Estimated by a model fitted to DFT

At the surrogate r2SCAN+rVV10 level, Fm-3m LaS(100) on I4/mmm Ca4Sb2O(001) (remark: this method failed a lab check: work of separation) shows a W_sep of 0.59 J/m2.

According to surrogate r2SCAN+rVV10, TiAl(001) on a CaCrO4(101) substrate (remark: this method failed a lab check: work of separation) has a W_sep of 3.55 J/m2.

At the surrogate r2SCAN+rVV10 level, TiN(100) on a NdMg2(110) substrate shows a W_sep of 1.59 J/m2.

According to surrogate r2SCAN+rVV10, FeNi3(111) on a ZnGeO3(0001) substrate (remark: this method failed a lab check: work of separation) has a W_sep of 1.26 J/m2.

According to surrogate r2SCAN+rVV10, Pnnm RuP2(010) on R-3m NiCl2(0001) has a W_sep of 0.31 J/m2.

According to surrogate r2SCAN+rVV10, Mo3Si(110) on a CdSnP2(110) substrate (remark: this method failed a lab check: work of separation) has a W_sep of 3.27 J/m2.

According to surrogate r2SCAN+rVV10, Ti5Te4(100) on a δ-NbN(100) substrate has a W_sep of 0.64 J/m2.

At the surrogate r2SCAN+rVV10 level, Pm-3m TbZn(111) on Pm-3m ScPt3(111) shows a W_sep of 3.45 J/m2.

According to surrogate r2SCAN+rVV10, I4/mcm Ir3Si(001) on P21212 Pd7Se4(010) has a W_sep of 3.03 J/m2.

At the surrogate r2SCAN+rVV10 level, K(100) on a trigonal La2O3(01-11) substrate (remark: this method failed a lab check: work of separation) shows a W_sep of 0.27 J/m2.

According to surrogate r2SCAN+rVV10, FePd(101) on a PtTe(0001) substrate has a W_sep of 1.63 J/m2.

According to surrogate r2SCAN+rVV10, VB(001) on a KNO3(11-20) substrate (remark: this method failed a lab check: work of separation) has a W_sep of 1.27 J/m2.

At the surrogate r2SCAN+rVV10 level, Na(100) on a BaO2(001) substrate (remark: this method failed a lab check: work of separation) shows a W_sep of 0.52 J/m2.

At the surrogate r2SCAN+rVV10 level, Pm-3m BaSnO3(110) on F-43m VFeSb(110) shows a W_sep of 2.47 J/m2.

According to surrogate r2SCAN+rVV10, TiAl(101)/Al-ended AlB2(0001) (aluminium diboride structure) (remark: this method has passed no lab check, and failed one on pairs that react) has a W_sep of 3.15 J/m2.

At the surrogate r2SCAN+rVV10 level, Pnma IrSi(101) on Fddd TiSi2(001) shows a W_sep of 3.32 J/m2.

At the surrogate r2SCAN+rVV10 level, P-6m2 WN(0001) on Fm-3m Ni(111) shows a W_sep of 5.53 J/m2.

At the surrogate r2SCAN+rVV10 level, La(001)/TiO2(110) (rutile structure) (remark: this method failed a lab check: a work of adhesion's change between two substrates) shows a W_sep of 2.45 J/m2.

According to surrogate r2SCAN+rVV10, P21/c MoO2(10-1) on Pm-3m ErMg(110) has a W_sep of 3.63 J/m2.

At the surrogate r2SCAN+rVV10 level, Cu(001)/Ta2C(0001) (anti-CdI2 structure) (remark: this method has passed no lab check, and failed one on pairs that react) shows a W_sep of 4.74 J/m2.

At the surrogate r2SCAN+rVV10 level, Os(0001)/TaN(11−20) (ε-TaN structure) (remark: this method has passed no lab check, and failed one on pairs that react) shows a W_sep of 2.83 J/m2.

At the surrogate r2SCAN+rVV10 level, I4/mmm Pt2Si(100) on Im-3m Nb(110) shows a W_sep of 4.16 J/m2.

According to surrogate r2SCAN+rVV10, P63/mmc Re(0001) on Fm-3m BaF2(111) (remark: this method failed a lab check: work of separation) has a W_sep of 0.69 J/m2.

According to surrogate r2SCAN+rVV10, Co2Al9(101) on an AuZn(110) substrate has a W_sep of 2.46 J/m2.

At the surrogate r2SCAN+rVV10 level, Mo(100) on a Ni2Ge(001) substrate shows a W_sep of 4.7 J/m2.

According to surrogate r2SCAN+rVV10, Cr(100) on a CuPN2(101) substrate (remark: this method failed a lab check: work of separation) has a W_sep of 2.85 J/m2.

At the surrogate r2SCAN+rVV10 level, rhombohedral GeTe(11-20) on a BeO(10-10) substrate shows a W_sep of 0.42 J/m2.

At the surrogate r2SCAN+rVV10 level, La(111)/AlF3(10−10) (rhombohedral trifluoride structure) (remark: this method failed a lab check: a work of adhesion's change between two substrates) shows a W_sep of 1.45 J/m2.

At the surrogate r2SCAN+rVV10 level, Y(0001) on Sc-ended ScB2(11−21) (aluminium diboride structure) (remark: this method has passed no lab check, and failed one on pairs that react) shows a W_sep of 2.13 J/m2.

At the surrogate r2SCAN+rVV10 level, RbSmS2(10-14) on a FeGa3(101) substrate shows a W_sep of 1.04 J/m2.

According to surrogate r2SCAN+rVV10, Ta(110) on a WN(10-10) substrate has a W_sep of 4.09 J/m2.

At the surrogate r2SCAN+rVV10 level, Pt(001)/N-ended Ta2N(−12−11) (ε-Fe2N structure) (remark: this method has passed no lab check, and failed one on pairs that react) shows a W_sep of 4.5 J/m2.